TiPd6Cu [P4/mmm]
functional: ML-r2SCAN
lowest plasma frequency ωp: 4.00 eV

Ni3Rh2 [P4/mbm]
functional: ML-r2SCAN
lowest plasma frequency ωp: 5.00 eV

Ca3Zn3CuAg2Ge5 [P4/mmm]
functional: ML-r2SCAN
lowest plasma frequency ωp: 2.86 eV

Ag5BiSe4 [Immm]
functional: ML-r2SCAN
lowest plasma frequency ωp: 0.36 eV

Pt4CuAg2Au5 [Amm2]
functional: ML-r2SCAN
lowest plasma frequency ωp: 5.39 eV

Sc2Au2PdGe3 [Cm]
functional: ML-r2SCAN
lowest plasma frequency ωp: 2.36 eV

Rb2Pu2F7 [Cmmm]
functional: ML-r2SCAN+U
lowest plasma frequency ωp: 0.04 eV

Ba2Sc8Al6Co2Pd [Amm2]
functional: ML-r2SCAN
lowest plasma frequency ωp: 1.26 eV